Machine-learned estimates follow: all values approximate what the named method would give, and none is a calculation or measurement. Some random noise has been added.

According to ML-predicted r2SCAN, the work of adhesion (energy per area to part the interface into relaxed surfaces, leaving the impurity where the energy is lower) for MoO2(-101) (tugarinovite structure) coated with Ag(111), with Cl at a dose of 1.0e15 cm^-2 at the boundary (remark: not checked against measurements) equals 0.57 J/m².
The short answer is that the ML-predicted r2SCAN+rVV10 film-substrate work of separation (including relaxation, with the impurity remaining on the surface where it is more stable) for a film of Ag(111) on calcium hexaboride-type YB6(111) with an amount of P equivalent to 3/4 ML at the interface (remark: this method has passed no lab check, and failed one on pairs that react) is about 0.81 J/m².
The work of separation (relaxed separated slabs minus the joined interface, per unit area, with the impurity on its preferred side) obtained with ML-predicted r2SCAN+rVV10 for a layer of Nb(110) on a substrate of BaF2(110) (fluorite structure) with F at an areal density of 2.2 nm^-2 sandwiched between them (remark: this method failed a lab check: a work of adhesion's change between two substrates) is about 0.7 J/m².
The ML-predicted HSE06 value of the defect-pair binding energy (all species neutral, positive for attraction) for orthorhombic Si2N2O containing Sc on the N sublattice and a single Sb atom replacing Si as nearest neighbours is 6.1 eV.
If you need the segregation energy (final minus initial energy as the dopant leaves the semiconductor interior for the best interface site) for N on the Ge sublattice where Hf5Ge3 meets Ge(111) (remark: an idealized interface), ML-predicted r2SCAN gives about -4.6 eV.
For a system consisting of the first-neighbour pair formed by Cl on the O sublattice and the W_i defect in litharge-type SnO, the ML-predicted HSE06 neutral-pair binding energy is -0.69 eV.
Modelling the first-neighbour pair formed by the Pd_i defect and O occupying one Ge site in Ge with ML-predicted HSE06, one finds that the neutral-state binding energy is 1.19 eV.
The ML-predicted r2SCAN value of the interface segregation energy (lowest-energy interface site minus semiconductor bulk site) for an interstitial N atom at the buried interface of Sr-covered Si(001) (remark: an idealized interface) is about -2.6 eV.
We report the ML-predicted r2SCAN bulk-to-interface transfer energy (dopant energy at the best interface site minus that in the semiconductor) for the Mg-on-Si substitution at the boundary between SiGe(110) and a film of HfSn (remark: an idealized interface) as about -2.0 eV.
